{"compound": "Zr5TiO12", "space_group": "Pc", "system": "(010) surface", "method": "ML-r2SCAN+rVV10", "ionization potential (IP) [eV]": 7.37}
{"compound": "amorphous SiO2–P2O5–TiO2 (65.9 mol% SiO2, 13.6 mol% P2O5, 20.5 mol% TiO2)", "method": "ML-r2SCAN+rVV10", "remark": "a learned potential made the glass", "formation energy per atom [eV atom⁻¹]": -2.85}
{"compound": "orthorhombic WGa2Co(100)", "space_group": "Ama2", "method": "ML-DFT-r2SCAN", "work function φ [eV]": 4.51}
{"compound": "orthorhombic Ra2SrF6", "space_group": "Immm", "system": "V_F", "method": "ML-DFT-HSE06", "remark": "further charges may be stable", "E(0/-1) - E_VBM [eV]": 8.14}